Estimates from a network trained on simulations for possibly hypothetical materials:

At the ML-r²SCAN level, the (001) surface of Cu2O(SeO4) (C2/m, no. 12) shows a surface energy of 0.3 J/m2.
According to ML-r2SCAN+rVV10, β-Li3Sb(110) on top of cubic Ag2O(110) (remark: this method failed a lab check) has a work of separation of 2.4 J/m².
At the ML-r²SCAN level, Sr3Cu4Al4 (I-43m, no. 217) shows a plasma frequency of 3.0 eV.
According to ML-r²SCAN, NaMgYTeO6 (P21, no. 4) has a bulk modulus of 132 GPa.
At the ML-r²SCAN level, Hf4Ga2N3 (P63/mmc, no. 194) shows a predicted band gap of 0.0 eV.
At the ML-r²SCAN level, Ca4SiAs (Pm, no. 6) shows a predicted band gap of 0.0 eV.
According to an ML model of a learned potential, amorphous Ge42Te58 has a density of 5.4 g/cm³.
According to ML-r²SCAN, the crystalline Ti3ScN4–amorphous ZrO2 interface (remark: a learned potential made the glass) has a unrelaxed work of separation of 2.0 J/m².
According to ML-HSE06, Sr4SbPI2 (P2/m, no. 10) has a predicted band gap of 1.7 eV.
At the ML-r2SCAN and r2SCAN+rVV10 level, YSe2S2 (C2/c) shows an electronic permittivity of 7.5.
According to ML-r2SCAN and r2SCAN+rVV10, BiCdTe2I (C2/m) has an electronic permittivity of 11.
At the ML-r2SCAN+rVV10 level, Al3Sc(111) on a bixbyite-type Sc2O3(110) substrate (remark: this method failed a lab check) shows a work of separation of 1.1 J/m².
At the ML-HSE06 level, a (010)-oriented HgMg2Se3 surface (Cc, no. 9) (from the bulk band edges) shows an ionization potential of 6.6 eV.
According to ML-r²SCAN, aluminum-palladium metallic glass (72 at.% Al and 28 at.% Pd) (remark: a learned potential made the glass; the modulus is about 15% above a fully relaxed glass's) has a Young's modulus of 111 GPa.
At the ML-r²SCAN level, a (10-11)-oriented Sr3Cd2P2Se2 surface (R-3m, no. 166) shows a surface energy of 0.6 J/m2.
According to ML-DD-RSH-CAM with spin-orbit coupling, Cs2HgGeTe4 (I-42m, no. 121) has a predicted band gap of 1.4 eV.
At the ML-RPBE level, the (001) surface of FeThSi2 (C2/c) shows an adsorption energy of HCOO by RPBE of -2.4 eV.
According to ML-r2SCAN with HSE06 band edges, HfGe on 6H-SiC(0001) (remark: this method failed a lab check) has an electron barrier of 0.9 eV.
At the ML-r²SCAN level, Cd2ZrO4 (P4122, no. 91) shows a mean lattice thermal conductivity with one isotope of each element at 300 K by the Boltzmann equation in r2SCAN of 5 W/(m K).
According to ML-r²SCAN, the Si(111)–RhGe interface has an interface energy of 0.1 J/m².
According to ML-r2SCAN+rVV10, a (100)-oriented MgZnO surface (P4/nmm, no. 129) has a work function of 3.4 eV.
According to ML-HSE06, SrFeSi2O6 (P63/mcm) has an electronic permittivity of 2.9.
At the ML-r²SCAN level, a neutral Si vacancy in Nb3Si (P63/mmc) (Si-rich) shows a formation energy of 3.8 eV.
According to ML-r²SCAN, LaRhGa2Si (Imm2) has a predicted band gap of 0.0 eV.